Task: estimate the ML-DFT-r2SCAN result for Zr$_{66}$Ti$_{8}$Si$_{8}$P$_{18}$ metallic glass (remark: a learned potential made the glass).
Answer: mass per unit volume 5.98 g/cm³

Task: estimate the ML-DFT-r2SCAN result for ThTiPS (#129).
Answer: Drude plasma energy ħΩ_p 3.62 eV

Q: What does ML-r2SCAN+rVV10 give for bcc Cr(100) on a trigonal SrZn$_{2}$P$_{2}$(0001) substrate (remark: this method failed a lab check)?
A: The W$_{sep}$ is 1.99 J/m².

Q: What does ML-PBEsol + SOC give for TaCo$_{2}$ (#139)?
A: The ρ(300 K) is 32.2 μΩ·cm.

Task: estimate the ML-DFT-r2SCAN result for the interchange of one Ba atom and one Cu atom in Ba$_{2}$CuO$_{3}$ (#71) (charge: 0).
Answer: energy cost of swapping two nearby atoms 4.16 eV

Task: estimate the ML-r2SCAN with HSE06's shift result for amorphous Ta74Si12Hf10Ti4 oxide (remark: a learned potential made the glass; this method failed a lab check).
Answer: estimated optical band gap E$_{g}$ from the Tauc plot 4.70 eV

Q: What does an ML model of a dielectric-dependent hybrid + SOC give for the β-(In$_{x}$Ga$_{1-x}$)$_{2}$O$_{3}$ (x = 0.125)/β-(Al$_{x}$Ga$_{1-x}$)$_{2}$O$_{3}$ (x = 0.625) interface, (001) orientation, at the in-plane lattice constant of β-Al$_{0.75}$In$_{0.5}$Ga$_{0.75}$O$_{3}$ (remark: this method failed a lab check)?
A: The barrier height for electrons going from β-In$_{0.25}$Ga$_{1.75}$O$_{3}$ to β-Al$_{1.25}$Ga$_{0.75}$O$_{3}$ is 1.15 eV.

Task: estimate the ML-DFT-HSE06 result for RbCdMnCl$_{5}$ (#15).
Answer: estimated energy band gap 4.54 eV

Q: What does ML-r2SCAN+rVV10 give for the CsRbK$_{4}$Bi$_{2}$(10$\bar{1}$0) surface (#187)?
A: The surface formation energy is 0.25 J/m².

Task: estimate the ML model of a learned potential result for a-Sb$_{24}$Te$_{8}$Se$_{68}$.
Answer: density (d) 5.05 g/cm³

Q: What does ML-r2SCAN+rVV10 give for Re(0001) on WSi2(101) (molybdenum disilicide structure) (remark: this method failed a lab check)?
A: The W$_{sep}$ is 4.47 J/m².

Task: estimate the ML-DFT-r2SCAN result for Y2AsSe (R-3m).
Answer: ρ(300 K) 19.4 μΩ·cm

Q: What does ML-r2SCAN+rVV10 give for a stack of two Ni$_{5}$P$_{2}$Se$_{4}$ monolayers (remark: this method failed a lab check)?
A: The work of separation W$_{sep}$ is 0.410 J/m².

Q: What does ML-DFT-r2SCAN give for the NaAtF$_{6}$(21$\bar{3}$1) surface (#148)?
A: The ionization energy is 8.34 eV.

Q: What does ML-DFT-r2SCAN give for Ti4C2AsS (P-6m2)?
A: The bulk modulus K is 184 GPa.

Q: What does ML-DFT-r2SCAN give for LiRu$_{2}$Os$_{3}$H$_{9}$ (#2)?
A: The formation energy from the elements is 0.03 eV atom⁻¹.

Task: estimate the ML-DFT-r2SCAN result for amorphous As82Sc18 oxynitride with 10% N (remark: a learned potential made the glass).
Answer: estimated bandgap with tail states 2.98 eV

Q: What does ML-DFT-r2SCAN give for Y3Si5 on 6H-SiC(000-1)?
A: The energy per unit interface area is 1.64 J/m².

Task: estimate the ML-r2SCAN+rVV10 result for cubic YSe(100) on a FeB-type ZrGe(010) substrate (remark: this method failed a lab check).
Answer: W$_{sep}$ 1.46 J/m²

Task: estimate the ML-r2SCAN with HSE06 band edges result for the BePd/F-terminated diamond(001) contact (remark: this method failed a lab check).
Answer: Schottky barrier to the conduction band 1.15 eV

Q: What does ML-r2SCAN+rVV10 give for rhombohedral Bi(01$\bar{1}$2) on a tetragonal CdZnTe$_{2}$(100) [zincblende (110)] substrate, fit 3 (remark: this method failed a lab check)?
A: The W$_{sep}$ is 0.32 J/m².

Task: estimate the ML-DFT-r2SCAN result for BaTaPO6 (P312).
Answer: high-frequency dielectric constant 3.44

Q: What does ML-DFT-r2SCAN give for Au$_{4}$IrPt$_{3}$ (#12)?
A: The Drude plasma energy ħΩ_p is 5.00 eV.

Q: What does ML-r2SCAN on a learned potential's paths give for N vacancy diffusion in TaWN (#129) (path: the easiest)?
A: The migration energy barrier is 3.14 eV.

Q: What does ML-DFT-r2SCAN give for the MnCo$_{3}$(0001) surface (#194)?
A: The work function is 4.69 eV.

Q: What does ML-DFT-r2SCAN give for the (101) surface of CaMgPb (P4/nmm)?
A: The work function is 2.87 eV.

Q: What does ML-DFT-r2SCAN give for AgCuGeSe3 (Cc) (remark: without LO-TO splitting)?
A: The ω$_{max}$(Γ) is 279 cm^-1.

Task: estimate the ML-r2SCAN+rVV10 result for the rock salt ThS(100) surface.
Answer: work function 2.30 eV

Task: estimate the ML-DFT-r2SCAN result for Hf4Ta2C5 (C2/m).
Answer: formation energy from the elements -0.96 eV atom⁻¹

Task: estimate the ML model of a dielectric-dependent hybrid + SOC result for the K$_{x}$Ag$_{1-x}$SbO$_{3}$ (x = 0.5)/Sr$_{x}$Pb$_{1-x}$HfO$_{3}$ (x = 0.5) interface, (001) orientation, at the in-plane lattice constant of GdScO$_{3}$ (remark: this method failed a lab check).
Answer: barrier height for holes going from K$_{0.5}$Ag$_{0.5}$SbO$_{3}$ to Sr$_{0.5}$Pb$_{0.5}$HfO$_{3}$ -0.53 eV

Task: estimate the ML-r2SCAN+rVV10 with HSE06 band edges result for monolayer PdSe$_{2}$ contacted by graphite (remark: this method failed a lab check).
Answer: Schottky barrier to the conduction band 0.99 eV

Task: estimate the ML-DFT-r2SCAN result for IrPd12Cu3 (P4/mmm).
Answer: Drude plasma energy ħΩ_p 4.37 eV